Estimated by a model fitted to DFT

Compound	Symmetry	System	Functional	Remark	Result
hexagonal beryllium monoxide	P63mc	vacancy-assisted diffusion of substitutional Te on O sites, wurtzite, net charge 0	ML-predicted HSE06	-	migration barrier 5.32 eV
beta-Si3N4	P63/m	Sn on Si's site next to a vacancy of Si	ML-estimated HSE06	-	pairing energy (Sn_Si^× + V_Si^× ⇌ (Sn_Si–V_Si)^×, positive = bound) 0.92 eV
CuAu-I ordered In0.5Ga0.5As	-	K–Zr defect pair (KGa–ZrIn), ordered alloy	ML-HSE06	shallow levels aren't counted	(1-/0) defect level above the top of the valence band 0.17 eV
cubic diamond (carbon)	-	Mg–F defect pair (Mg_C–F_i)	surrogate HSE06	-	pairing energy (Mg_C^• + F_i′ + h⁺ ⇌ (Mg_C–F_i)^•, positive = bound) 3.48 eV